# Neural-network predictions for possibly hypothetical materials

| Compound | Space group | System | Theory | Remark | Result |
|---|---|---|---|---|---|
| Ir3Sc/amorphous ZrO2 | - | - | ML-r2SCAN | a learned potential made the glass; this method failed a lab check | effective work function 4.23 eV |
| In0.875Ga0.125As0.875Sb0.125/Al0.5In0.5As heterojunction grown on Si(001) | - | - | ML-HSE06+SOC | this method failed a lab check | E_c(In0.5Al0.5As) - E_c(In0.875Ga0.125As0.875Sb0.125) 0.57 eV |
| amorphous SiO2/HfO2 interface modified by a layer of indium oxide | - | - | ML-r2SCAN | a learned potential made the glass; this method failed a lab check; the HfO2 is largely crystalline | V_t shift -0.168 V |
| Ge2As2S7 | P21/c | germanium vacancy diffusion, ion charge: 1, path: the easiest | ML-r2SCAN on a learned potential's paths | - | activation energy for migration 1.02 eV |
| Ga7Re(BF4)8 | P1 | (010) surface | ML-r2SCAN | - | γ_surf 0.09 J/m^2 |
| largely disordered BaZr/amorphous HfO2 | - | - | ML-r2SCAN | a learned potential made the glass | unrelaxed interfacial separation energy per unit area 2.96 J/m^2 |
| ZrGe2 on β-Ga2O3(100) | - | - | ML-r2SCAN | - | specific interfacial energy -1.72 J/m^2 |
| Bi0.5La0.5InO3/Ca0.5Ba0.5GeO3 heterojunction grown on KTaO3(001) | - | - | an ML model of a dielectric-dependent hybrid+SOC | this method failed a lab check | E_v(La0.5Bi0.5InO3) - E_v(Ba0.5Ca0.5GeO3) 0.83 eV |